## Fe2MnS4 (Pmn21)
ML-r2SCAN+rVV10 results
elastic shear modulus: 16 GPa

## C18Cl26CuN4O8S2 (P-1)
ML-r2SCAN+rVV10 results
elastic shear modulus: 6 GPa

## a-B0.55Si0.45OxNy (N/(N+O) = 0.3)
ML-r2SCAN+rVV10 results
remark: a learned potential made the glass
formation energy relative to the pure elements: -2.1 eV/atom

## MnSrBr4 (P2/m)
ML-r2SCAN+U+rVV10 results
hole eff. mass: 2.3 m_e

## Ge(110) contacted by Zr2Ni
ML-r2SCAN with HSE06 band edges results
remark: this method failed a lab check
ΦBn: 0.6 eV

## GaCo3Nb2 (10-10) (P63/mmc)
ML-r2SCAN results
work function φ: 4.4 eV

## Ge/Al0.75Ga0.25As0.9375Sb0.0625 heterostructure, (110) orientation, at the in-plane lattice constant of GaAs
ML-HSE06 with spin–orbit coupling results
remark: this method failed a lab check
Ec(Al0.75Ga0.25As0.9375Sb0.0625) - Ec(Ge): 0.1 eV

## a-As11Ge9S40Te40
ML-r2SCAN+rVV10 results
remark: a learned potential made the glass
density: 4.2 g cm⁻³